Machine-learning estimates, not calculations

1. alpha-Al2O3, Re_Al-Cu_i complex: ML-estimated HSE06 (remark: shallow levels aren't counted) +2/+1 transition level relative to the CBM (downward) 4.04 eV